Surrogate-model predictions

| Compound | Method | Remark | Ideal work of separation [J/m2] |
|---|---|---|---|
| Hf(0001) on Zr-ended ZrB2(0001) (aluminium diboride structure) | ML-r2SCAN+rVV10 | this method has passed no lab check, and failed one on pairs that react | 3.9 |
| Li₂S(111) with a Sr₂PdO₃(001) overlayer | ML-r2SCAN+rVV10 | - | 0.9 |